Learned estimates of DFT results

formula	space group	case	method	remark	(+/0) charge transition level above the VBM [eV]
aluminum arsenate (AlAsO4)	I41/amd	As_{i}	ML-DD-RSH-CAM	further charges may be stable	5.75